Estimates for ideal, clean interfaces

a hexagonal AuSn(0001)/orthorhombic Cr3C(010) junction was studied in surrogate r2SCAN+rVV10, where its work of separation W_sep equals 3.6 J m⁻².
Within surrogate r2SCAN+rVV10, a hexagonal Zr(0001)/orthorhombic CoAsS(010) junction (remark: this method failed a lab check: work of separation) is found to have a work of separation W_sep of 3.5 J m⁻².
a hexagonal WC(10-10)/tetragonal ZrO2(100) junction was studied in surrogate r2SCAN+rVV10 (remark: this method failed a lab check: work of separation), where its work of separation W_sep equals 1.3 J m⁻².
Within surrogate r2SCAN+rVV10, a rhombohedral Ti5Al2C3(0001)/hexagonal Nb5N6(0001) junction is found to have a work of separation W_sep of 2.2 J m⁻².